Neural-network predictions for known or invented materials:

ML-r2SCAN+rVV10 run on CaMg2As2(0001) covered by KAuO2(001), fit 2 (remark: this method failed a lab check) finished: work of separation = 0.3 J/m²
ML-r²SCAN run on crystalline Hf3TaN4 on amorphous ZrO2 (remark: a learned potential made the glass; this method failed a lab check) finished: effective work function = 4.1 eV
ML-r2SCAN with HSE06 band edges run on CuSe2 on ZnO(0001) (remark: this method failed a lab check) finished: electron barrier = -0.2 eV
ML-r2SCAN with HSE06 band edges run on Sc3In on 4H-SiC(0001) (remark: this method failed a lab check) finished: electron barrier = 1.1 eV
ML-r2SCAN with hybrid band edges run on Hf0.7Ge0.3O1.22N0.52/Ge heterojunction (remark: a learned potential made the glass; this method failed a lab check) finished: electron barrier = 1.9 eV
ML-r²SCAN run on NiRe on top of SiO2 (remark: a learned potential made the glass; this method failed a lab check) finished: effective work function = 4.3 eV
ML-HSE run on BiYZnSb (space group #160) finished: predicted band gap = 0.0 eV
ML-r2SCAN+D4 run on CaCs5BI6Cl4(001) surface (space group #10) finished: surface energy = 0.1 J/m2